Estimates, from a fitted model

For each compound: ML-estimated E_g [electron volts]; ML-estimated Hill shear modulus [gigapascals]; ML-estimated bulk modulus B [gigapascals]; ML-estimated volume per atom [Å³]; ML-estimated Debye temperature θ_D [K]
NdC5.7O0.3N9 4.00 15.4 36.1 14.6 326
CsPbI2.7Br0.3 1.85 6.9 12.6 45 107
Cs4GeV4Se12 0.80 8.1 17.0 30 139
Zr0.9Fe0.17Ge0.1Se2 0.65 28.1 59 23 241
In3MgLa4AsO10 2.37 56 123 15.5 370
Fe2Ta2O7F2 2.36 62 132 12.3 424
rubidium dysprosium zinc sulfide RbDyZnS3 3.27 20.9 34.5 25 237
BiDyH5IO9 3.14 24.8 56 11.3 296
Ge0.12Pb0.9Se0.88S0.1 0.32 22.6 46.2 28 169
PrTaO4 4.40 71 156 13.4 404
CrEr0.06Fe0.94Bi2O6 2.02 55 114 12.4 337
AlTe4Mo4S4 0.41 35.7 78 21 266
barium lanthanum oxide BaLaO3 4.36 40.0 93 18.1 312
rubidium potassium hafnium bromide Rb1.94K0.06HfBr6 3.93 7.3 13.5 34 130
GaGe0.5As0.5 0.83 40.7 67 22 318
TiS2.5O0.5 1.12 27.9 51 17.3 341
terbium thulium indium sulfide Tb2Tm2In6S15 1.43 30.3 73 22 271
CdSr2SO6 4.84 36.6 98 13.5 361
BaSb2NiO7 2.68 54 102 13.1 374
rubidium indium silver iodide Rb2InAgI6 1.78 6.9 15.4 41 111
K0.5ScTl0.5Se2 1.38 26.3 46.3 26 224
Al3V2P9O32 3.16 34.5 31.4 13.1 482
O10Sn5V2 1.85 24.2 43.3 15.5 284
N0.61Cu1.39PdSnS4 0.88 26.1 72 19.2 274
CdBS2Br 3.13 14.1 31.2 22 203
ZnCa2O2Cl2 4.21 35.2 65 16.6 380
PbCdSe2O6 4.14 21.0 44.6 15.6 244
Te0.995O0.005 0.36 16.5 19.2 34 151
dysprosium indium sulfide Dy3InS6 2.07 33.0 79 22 274
SmNb0.22Ta0.78O4 4.60 72 164 12.9 415
Mo0.25Te0.75O3 (space group P21/c) 2.88 75 77 12.1 473
cesium sodium bismuth chloride Cs5NaBi3Cl15 3.12 8.4 15.4 33 152